Approximate values: calculated results with some random noise added.

For reference, the approximate r2SCAN highest saddle-point energy for solute jumps for the S–vacancy pair moving on the As sublattice in tetragonal As$_2$GaIn (P$\bar{4}$m2, ordered zinc-blende, doubly positive) (remark: The search reached its limit of time before it had tried every likely hop, so a lower path is likelier than usual; The guest and the vacancy have formal charges of one sign, so they may repel, and be kept together only by the definition) is 2.11 eV.
The predicted highest saddle-point energy for solute jumps for the C–vacancy pair moving on the O sublattice in cubic O$_3$Y$_2$ (Ia$\bar{3}$, bixbyite, doubly negative) (remark: At the highest saddle the closed shell isn't the lowest electronic state), using approximate r2SCAN, is 2.22 eV.
Checked the approximate HSE06 highest saddle-point energy for solute jumps for the Cl–vacancy pair moving on the O sublattice in cubic MgO (Fm$\bar{3}$m, rock-salt, triply positive) and got 2.0 eV.
What does approximate r2SCAN give for the highest saddle-point energy for solute jumps of the N–vacancy pair moving on the O sublattice in monoclinic Al$_2$O$_3$ (C2/m, θ-phase, singly negative) (remark: At the highest saddle the closed shell isn't the lowest electronic state)? about 3.90 eV.
Within the approximate r2SCAN approximation, the highest saddle-point energy for solute jumps for the S–vacancy pair moving on the O sublattice in tetragonal OSn (P4/nmm, tetragonal, doubly positive) takes the value about 0.1 eV.
In the approximate HSE06 description of Sc migration by the vacancy mechanism in YOF (R-3m, rhombohedral, on Y's site, paired with a vacancy of Y, charge -3), the highest saddle-point energy for solute jumps is about 2.5 eV.
Density functional theory with approximate r2SCAN puts the highest saddle-point energy for solute jumps for the Ga–vacancy pair moving on the Ti sublattice in cubic NTi (Fm$\bar{3}$m, rock-salt) (remark: The lowest form has the vacancy as far from the guest as the definition allows, so they may repel, and be kept together only by the definition) at 1.53 eV.
We report the approximate HSE06 highest saddle-point energy for solute jumps for the Ga–vacancy pair moving on the Y sublattice in cubic O$_3$Y$_2$ (Ia$\bar{3}$, bixbyite, triply negative) as 1.02 eV.
We consider Se migration by the vacancy mechanism in Ge (Fd-3m, diamond-cubic, on Ge's site, paired with a vacancy of Ge, charge -2), for which the approximate r2SCAN highest saddle-point energy for solute jumps is 0.6 eV.
Modelling the In–vacancy pair moving on the Ti sublattice in tetragonal O$_2$Ti (I4$_1$/amd, anatase, net charge -5) (remark: The guest and the vacancy have formal charges of one sign, so they may repel, and be kept together only by the definition) with approximate HSE06, one finds that the highest saddle-point energy for solute jumps is 1.84 eV.
Method: approximate HSE06; property: highest saddle-point energy for solute jumps; structure: the F–vacancy pair moving on the O sublattice in trigonal GeO$_2$ (P3$_1$21, α-quartz, singly positive); value: about 2.1 eV.
We report the approximate HSE06 highest saddle-point energy for solute jumps for the Ga–vacancy pair moving on the Si sublattice in cubic CSi (F$\bar{4}$3m, 3C, doubly negative, unpaired electrons: 3) (remark: The lowest form has the vacancy as far from the guest as the definition allows, so they may repel, and be kept together only by the definition; If the spin changes on the way, to 1 unpaired electrons, the barrier in r2SCAN could be as low as 3.69 eV; If the spin changes on the way, to 1 unpaired electrons, the barrier in HSE06 could be as low as 3.60 eV) as about 3.2 eV.
When Ge migration by the vacancy mechanism in Ta (Im-3m, bcc, on Ta's site, paired with a vacancy of Ta) is treated with approximate r2SCAN, the highest saddle-point energy for solute jumps is about 0.55 eV.
System: the Ta–vacancy pair moving on the Ge sublattice in tetragonal GeO$_2$ (P4$_2$/mnm, rutile, triply negative); functional: approximate r2SCAN; highest saddle-point energy for solute jumps: 3.87 eV.
The short answer is that the approximate HSE06 highest saddle-point energy for solute jumps for the F–vacancy pair moving on the O sublattice in cubic O$_3$Sc$_2$ (Ia$\bar{3}$, bixbyite, triply positive) (remark: The guest and the vacancy have formal charges of one sign, so they may repel, and be kept together only by the definition) is about 0.27 eV.
As for the Sc–vacancy pair moving on the Zr sublattice in monoclinic O$_2$Zr (P2$_1$/c, monoclinic, net charge -5) (remark: The guest and the vacancy have formal charges of one sign, so they may repel, and be kept together only by the definition), the highest saddle-point energy for solute jumps with approximate HSE06 comes out at 2.5 eV.
Note on the Zn–vacancy pair moving on the Cu sublattice in cubic Cu (Fm$\bar{3}$m, fcc): highest saddle-point energy for solute jumps with approximate r2SCAN is about 0.7 eV.
In approximate r2SCAN, the highest saddle-point energy for solute jumps associated with the Hf–vacancy pair moving on the Zr sublattice in monoclinic O$_2$Zr (P2$_1$/c, monoclinic, net charge -4) is 2.43 eV.
